Approximate values from a learned model (not simulated directly)

We ran ML-DFT (r2SCAN) on the (10-11) surface of Ga2Ta in P6_222 and found that its surface energy is 1.55 J/m^2.